Compound & Space group & Theory & Remark & Result \\
\hline
HgCrZnCsS$_4$ & P2$_1$3 & ML-r²SCAN and HSE06 & - & static ε$_r$ 10 \\
CaMg$_2$As$_2$(10-11) covered by MgAl$_2$O$_4$(111) & - & ML-r²SCAN+rVV10 & this method failed a lab check & ideal work of separation (W$_{sep}$) 2.1 J/m² \\